Machine-learning estimates, not calculations

{"formula": "hafnon (HfSiO4)", "case": "copper-silver pair (Cu_Si–Ag_Hf)", "xc": "ML-predicted DFT-HSE06", "remark": "shallow levels aren't counted", "transition level above valence band (0/-1) [eV]": 0.78}
{"formula": "zinc-blende CdTe", "case": "vacancy-lanthanum pair (V_Te–La_Cd)", "xc": "ML-estimated DFT-HSE06", "remark": "shallow levels aren't counted", "transition level above valence band (+3/+1) [eV]": 0.68}